# Surrogate-model predictions for materials that may not exist (not first-principles results)

We ran ML-r2SCAN on zirconia covered by Sc₃Ir, with 2 interfacial O atoms per nm² (remark: a learned potential made the glass) and found that its unrelaxed work of separation is 4.4 J/m². We ran ML-r2SCAN on hafnium oxide covered by crystalline Re₃Zn (remark: a learned potential made the glass; this method failed a lab check) and found that its effective work function is 4.3 eV.